Formula  Functional  Remark  Work of separation [J/m²]
GaF3(0001) on top of MgPSe3(0001)  ML-r2SCAN+rVV10  this method failed a lab check  0.23